Machine-learning estimates, not calculations

formula & method & ideal work of separation [J m⁻²] \\
\hline
Pm-3m YAg(111) on I41/amd Mo2N(001) & ML-predicted r2SCAN+rVV10 & 2.8 \\